Machine-learning estimates (not simulated directly):

amorphous HfLaOxNy (Hf:La = 68:32, O:N = 61:39) | ML-r2SCAN with HSE06's shift (remark: a learned potential made the glass; this method failed a lab check) | predicted Tauc gap energy ET: 3.38 eV
amorphous Al0.38Ge0.14Sb0.48 | ML-r2SCAN with HSE06's shift (remark: a learned potential made the glass; this method failed a lab check) | predicted Tauc gap energy ET: 0.97 eV
amorphous Ge54In46 oxide | ML-r2SCAN with HSE06's shift (remark: a learned potential made the glass; this method failed a lab check) | predicted Tauc gap energy ET: 2.92 eV
amorphous La0.52Hf0.31Si0.17O1.74 | ML-r2SCAN with HSE06's shift (remark: a learned potential made the glass; this method failed a lab check) | predicted Tauc gap energy ET: 5.62 eV